Estimated by a model fitted to DFT

| Crystal | Functional | Remark | Work of separation [J/m²] |
|---|---|---|---|
| trimolybdenum silicide (110) [Pm-3n] covered by indium (110) [I4/mmm] | estimated r2SCAN+rVV10 | - | 3.21 |
| zinc fluoride (100) [P42/mnm] covered by holmium monotelluride (100) [Fm-3m] | estimated r2SCAN+rVV10 | this method failed a lab check: work of separation | 1.21 |
| tungsten (110) [Im-3m] covered by Hf5Te4 (110) [I4/m] | estimated r2SCAN+rVV10 | - | 2.5 |
| niobium diboride (0001) [P6/mmm] covered by Ti2GaN (10-11) [P63/mmc] | estimated r2SCAN+rVV10 | - | 4.2 |